{"compound": "Mn1 P4 Pd3 Sr2", "space_group": "P-4m2", "method": "ML-r2SCAN", "elastic constant (C13) [GPa]": 74}
{"compound": "C2H8Ag2ClN5O3Mo2", "space_group": "P-1", "method": "ML-r2SCAN+rVV10", "elastic constant (C13) [GPa]": 23}
{"compound": "Ba1 Ga1 La1 Sn1", "space_group": "I4/mmm", "method": "ML-r2SCAN", "elastic constant (C13) [GPa]": 21}
{"compound": "Ag1 Si1 Sn2 Sr1", "space_group": "I4mm", "method": "ML-r2SCAN", "elastic constant (C13) [GPa]": 39}
{"compound": "I1 Ir1 Na1 O6", "space_group": "P312", "method": "ML-r2SCAN+U", "elastic constant (C13) [GPa]": 24}
{"compound": "Ca1 In2 La1 Ra2", "space_group": "P31m", "method": "ML-r2SCAN+rVV10", "elastic constant (C13) [GPa]": 12}
{"compound": "Tb2WO6", "space_group": "P2/c", "method": "ML-r2SCAN", "elastic constant (C13) [GPa]": 117}
{"compound": "Tl16Te3S21", "space_group": "R-3", "method": "ML-r2SCAN", "elastic constant (C13) [GPa]": 22}
{"compound": "Cr2IrSe5", "space_group": "P2/c", "method": "ML-r2SCAN+rVV10", "elastic constant (C13) [GPa]": 42}
{"compound": "MgSb2Ni", "space_group": "P4/mmm", "method": "ML-r2SCAN", "elastic constant (C13) [GPa]": 56}
{"compound": "B6 Ba2 S13 Zn2", "space_group": "P-1", "method": "ML-r2SCAN", "elastic constant (C13) [GPa]": 22}
{"compound": "As2 Cu1 Hf1", "space_group": "P4/nmm", "method": "ML-r2SCAN", "elastic constant (C13) [GPa]": 93}
{"compound": "Al1 Pd4 Sc5", "space_group": "P4/mmm", "method": "ML-r2SCAN", "elastic constant (C13) [GPa]": 90}
{"compound": "Ca3 Mn2 S7", "space_group": "I4/mmm", "method": "ML-r2SCAN", "elastic constant (C13) [GPa]": 40}
{"compound": "Mg1 N8 Sr1 V4", "space_group": "P-31m", "method": "ML-r2SCAN", "elastic constant (C13) [GPa]": 61}
{"compound": "Ni4 O5 S5 Si1 Zr1", "space_group": "P-1", "method": "ML-r2SCAN+U", "elastic constant (C13) [GPa]": 44}
{"compound": "Pd1 Si2 Y1 Zn1", "space_group": "I-4m2", "method": "ML-r2SCAN", "elastic constant (C13) [GPa]": 87}
{"compound": "Y3SbO7", "space_group": "Cmcm", "method": "ML-r2SCAN", "elastic constant (C13) [GPa]": 110}
{"compound": "Na4 Se3 Te1 Ti1", "space_group": "Pnma", "method": "ML-r2SCAN+rVV10", "elastic constant (C13) [GPa]": 16}
{"compound": "Bi2 O6 Sr1 Ti1", "space_group": "R3", "method": "ML-r2SCAN+U", "elastic constant (C13) [GPa]": 38}
{"compound": "Al5 B5 Si6 Y2 Zr2", "space_group": "P-4m2", "method": "ML-r2SCAN", "elastic constant (C13) [GPa]": 55}
{"compound": "Ti35Si6Au9", "space_group": "Pmm2", "method": "ML-r2SCAN", "elastic constant (C13) [GPa]": 86}
{"compound": "YMg6Ni21Ge9", "space_group": "Pmm2", "method": "ML-r2SCAN", "elastic constant (C13) [GPa]": 104}
{"compound": "Ga1 Ge3 Hf2", "space_group": "Amm2", "method": "ML-r2SCAN", "elastic constant (C13) [GPa]": 63}